These calculated values have been blurred a little, so none is exact.

This section concerns Sr in Ni at 700 K, whose Gibbs energy of GB segregation in approximate DFT-r2SCAN is about -2.00 eV.
[approximate DFT-r2SCAN] The Gibbs energy of GB segregation for Te in the Rh matrix (T = 700 K) is about -1.0 eV.
If you need the Gibbs energy of GB segregation for Pt in the Ni matrix (T = 550 K), approximate DFT-r2SCAN gives -0.27 eV.
When Be in Al at 700 K is treated with approximate DFT-r2SCAN, the Gibbs energy of GB segregation is -0.2 eV.
In the case of Ca in the Mo matrix (T = 550 K), the Gibbs energy of GB segregation from approximate DFT-r2SCAN is -1.44 eV.
Here the Gibbs energy of GB segregation for Os in Cu at 550 K is given by approximate DFT-r2SCAN as -0.2 eV.
For As solute in hcp Co at 650 K, the Gibbs energy of GB segregation at the approximate DFT-r2SCAN level of theory is about -0.29 eV.
The predicted Gibbs energy of GB segregation for Re in Ru at 800 K, using approximate DFT-r2SCAN, is about -0.29 eV.
